# Machine-learning estimates for known or invented materials

CuMg2YO4 (Cm) | ML-r²SCAN+rVV10 | effective hole mass: 3.7 m_e
Fm-3m LaN(100) on Fm-3m MnSe(100) | ML-r²SCAN+rVV10 with HSE06 band edges | ΔEv (LaN relative to MnSe): -0.80 eV
ZrSiTe/1L ZrS₂ | ML-r²SCAN+rVV10 with HSE06 band edges (remark: this method failed a lab check) | electron injection barrier: 0.29 eV
ZrZnN₂ (I4₁/amd, tetragonal), N vacancy defect (Vac_N) | ML-DD-RSH-CAM (remark: further charges may be stable) | donor level (0/+) above Ev: 1.99 eV
Bi₂ZnZr(1 0 0) slab (I4/mmm, tetragonal) | ML-r2SCAN | surface formation energy: 0.57 J m⁻²
orthorhombic copper niobate | ML-HSE06 | predicted energy gap: 3.72 eV
β-Ga₁.₅Al₀.₅O₃/β-Al₀.₅In₀.₂₅Ga₁.₂₅O₃ heterojunction on β-Al₀.₂₅Ga₁.₇₅O₃(010) | an ML model of a dielectric-dependent hybrid + spin-orbit coupling (remark: this method failed a lab check) | ΔEv (β-Al₀.₅Ga₁.₅O₃ relative to β-Al₀.₅In₀.₂₅Ga₁.₂₅O₃): -0.04 eV
Na5Ag2Tl5 (R-3m), (10-14) surface | ML-r2SCAN | work function: 2.90 eV
amorphous Hf0.9Lu0.1O1.95 on GaN | ML-r²SCAN with hybrid band edges (remark: a learned potential made the glass; this method failed a lab check) | electron barrier height: 1.86 eV
ScBiS₃(0 0 1) slab (P2₁/m, monoclinic), from the bulk band edges | ML-HSE06 | E_vac − E_VBM: 6.30 eV
glassy titanium-tungsten-boron-phosphorus (26 at.% Ti, 8 at.% W, 3 at.% B and 63 at.% P) | ML-r2SCAN (remark: a learned potential made the glass; the modulus is about 15% above a fully relaxed glass's) | Young's modulus E: 120 GPa
melt-quenched amorphous cobalt-zirconium-germanium (59 at.% Co, 29 at.% Zr and 12 at.% Ge) | ML-r2SCAN (remark: a learned potential made the glass) | density ρ: 7.95 g/cc
CdPbOCl₂ (P2₁/c, monoclinic) | ML-r2SCAN | optical dielectric constant: 3.99
RaCaB2O5 (P4/mmm) | ML-HSE06 | formation energy: -2.79 eV atom⁻¹
Ca₄SiCl₄ (P2₁/c, monoclinic), P replacing Si (P_Si) | ML-r²SCAN with HSE06 band edges (remark: further charges may be stable) | donor level (0/+) above Ev: 1.37 eV
glassy Ti₁₁.₇Si₁₁B₁₀.₃Al₂.₅O₆₄.₅ | ML-r2SCAN (remark: a learned potential made the glass) | low-frequency dielectric constant: 7.26